Surrogate-model predictions

[ML-estimated HSE06] monoclinic HfO2, S on the O sublattice and the C interstitial side by side: binding energy when E_F lies at mid-gap = 0.95 eV
[estimated HSE06] wurtzite GaN in P63mc, B on the Ga site next to an O_i interstitial: complex binding energy, B_Ga(0) + O_i(0) → B_Ga–O_i(0) = 0.92 eV
[ML-predicted HSE06] silicon, P at a Si site next to a Cr interstitial: binding energy (positive if they attract) (P_Si(+1) + Cr_i(+1) → P_Si–Cr_i(+2)) = -0.44 eV
[ML-predicted HSE06] 3C-SiC in F-43m, O on C's site next to interstitial N: pair binding energy (O_C(+2) + N_i(-1) → O_C–N_i(+1)) = 2.8 eV
[ML-HSE06] quartz (SiO2) in P3221, Li on Si's site next to P on Si's site: binding energy (positive if they attract) (Li_Si(0) + P_Si(+1) → Li_Si–P_Si(+1)) = 1.31 eV